According to ML-r2SCAN+rVV10, Sc₂InS₄Cl in C2/m, no. 12 (temp. 300 K) has a phonon frequency below which 90% of the heat is carried of 179 cm^-1.

According to ML-DFT (r2SCAN), Na4Ga3Si3O12Cl in P-43n (at 300 K) has a phonon frequency below which 90% of the heat is carried of 97 cm^-1.

At the ML-DFT (r2SCAN) level, BaSc₂CoS₅ in I4/mcm, no. 140 (temp. 300 K) shows a phonon frequency below which 90% of the heat is carried of 189 cm^-1.

At the ML-r2SCAN+rVV10 level, Ca₃Mg₂Cu₂Sb₄ in P-3m1, no. 164 (temp. 300 K) shows a phonon frequency below which 90% of the heat is carried of 111 cm^-1.